Estimates from a network trained on simulations for known or invented materials (not first-principles results).

Li₂Ti₃Pt₂CuIn₃ (No. 44); ML-HSEsol; optical dielectric constant 21
intermetallic PdCu₆Ga₂ (No. 71); ML-r2SCAN meta-GGA; intraband plasma frequency 6.4 eV
gadolinium erbium gallium oxide (GdEr₃Ga₄O₁₂) (No. 127); ML-r2SCAN meta-GGA; shear modulus μ 97 GPa
MgF₂(100) [P4₂/mnm] grown on BN(0001) [P6₃/mmc]; ML-r²SCAN+rVV10 with HSE06 band edges; valence band lineup (MgF₂ measured from BN) -4.9 eV
K₃Y₃TeS₈ (No. 166); ML-r²SCAN+rVV10; shear modulus μ 25 GPa
β-Al0.25In0.25Ga1.5O3/β-Al1.5In0.25Ga0.25O3 on β-Al0.75Ga1.25O3(001); an ML model of a dielectric-dependent hybrid + spin-orbit coupling (remark: this method failed a lab check); conduction band lineup (β-Al₁.₅In₀.₂₅Ga₀.₂₅O₃ measured from β-Al₀.₂₅In₀.₂₅Ga₁.₅O₃) 0.9 eV
non-crystalline Sb₂₁Si₁₇S₄₉Te₁₃; an ML model of a learned potential; density 3.3 g/cc
amorphous Ge83N17 oxide; ML-r²SCAN+rVV10 (remark: a learned potential made the glass); density 3.7 g/cc
double perovskite Sr₂CaWO₆ (No. 14), Nb-on-W substitution (NbW), in the growth that favours it most; ML-r²SCAN with HSE06 band edges (remark: further charges may be stable); formation energy with the Fermi level at midgap 0.4 eV
KSrP (Pnma); ML-G0W0 with spin-orbit coupling; predicted energy gap 2.5 eV
In₀.₇₅Ga₀.₂₅As₀.₄₃₇₅P₀.₅₆₂₅/In₀.₆₂₅Al₀.₃₇₅P₀.₆₈₇₅Sb₀.₃₁₂₅ heterojunction, strained to InP (110); ML-HSE06 + spin-orbit coupling (remark: this method failed a lab check); valence band lineup (In₀.₇₅Ga₀.₂₅As₀.₄₃₇₅P₀.₅₆₂₅ measured from In₀.₆₂₅Al₀.₃₇₅P₀.₆₈₇₅Sb₀.₃₁₂₅) -0.2 eV
V3B2 on AlP(001); ML-r2SCAN meta-GGA; specific interfacial energy 1.5 J m-2
C6H10Cl2N4 (P21/c), (110) surface, from the bulk band edges; ML-r²SCAN+rVV10; ionization potential (IP) 6.4 eV
intermetallic CeAu₂In (No. 225), (1 1 0)-oriented surface; ML-r2SCAN meta-GGA; work function Φ 3.5 eV
TlSr2RuO6 (P2/m); ML-r2SCAN meta-GGA (remark: without LO-TO splitting); highest-frequency Γ mode without LO–TO splitting 700 cm^-1
crystalline HfTa on amorphous ZrO2 with 4.5 O/nm² between them; ML-r2SCAN meta-GGA (remark: a learned potential made the glass); unrelaxed Wad 3.7 J m-2
CaScRhO₄(OH) (No. 19); ML-r2SCAN meta-GGA; hole effective mass 6 m0
amorphous Si42Zr21Mg20Sc17 oxide; ML-r2SCAN meta-GGA (remark: a learned potential made the glass); E_form -3.2 eV atom⁻¹
strontium magnesium palladium silicide (SrMgPd₂Si₂) (No. 164); ML-HSE06 hybrid DFT; predicted energy gap 0.0 eV
Sr3As4 (Fdd2); ML-r2SCAN meta-GGA (remark: without LO-TO splitting); highest-frequency Γ mode without LO–TO splitting 234 cm^-1
Os(0001)/1L-Bi₂Te₃ junction; ML-r²SCAN+rVV10; work per unit area to rigidly separate the interface 1.9 J m-2
ZnIn₄P₄Se (No. 160), C-on-P substitution (CP); ML-HSE06 hybrid DFT (remark: further charges may be stable); trap level Et − Ev (0/−) 0.0 eV
magnesium palladium antimonide (MgPd₄Sb₂) (No. 123); ML-DFT (PBEsol); K0 128 GPa
intermetallic La₂NiBi (No. 62), bismuth–nickel anti-site defect pair, charge: 0; ML-r²SCAN+rVV10; formation energy of a close antisite pair 2.4 eV
Zr4PdCd (P4/mmm), (101) surface; ML-r2SCAN meta-GGA; work function Φ 3.6 eV
As6S5O10 (Pbcm); ML-r2SCAN meta-GGA; shear modulus μ 8 GPa
crystalline Nb3ZrN4 on amorphous ZrO2; ML-r2SCAN meta-GGA (remark: a learned potential made the glass; this method failed a lab check); effective work function 3.6 eV
Ti₅Si₃/β-Ga₂O₃(100) Schottky junction; ML-r2SCAN meta-GGA; specific interfacial energy -1.6 J m-2
FePCl₈ (No. 57); ML-r²SCAN+U+rVV10 (remark: without LO-TO splitting); highest-frequency Γ mode without LO–TO splitting 597 cm^-1
Te₆In₇Al₁₆ (No. 225), (1 1 1)-oriented surface; ML-r²SCAN+rVV10; surface formation energy 0.5 J m-2
intermetallic EuTi₂Nb₄Mo (No. 166), (11-23)-oriented surface; ML-r2SCAN meta-GGA; work function Φ 3.4 eV
intermetallic AlCo₁₄Pd₆ (No. 35); ML-r2SCAN meta-GGA; formation energy per atom 0.0 eV atom⁻¹